Predictions of a model fitted to DFT for possibly hypothetical materials

RbSbBrF3 (P-1, no. 2), W replacing Sb | ML-r2SCAN with HSE06 band edges (remark: further charges may be stable) | (1+/0) thermodynamic transition level above the valence band edge: 2.24 eV
CdNaAs (P4/nmm, no. 129), vacant As site | ML-r2SCAN with HSE06 band edges (remark: further charges may be stable) | (1+/0) thermodynamic transition level above the valence band edge: 0.60 eV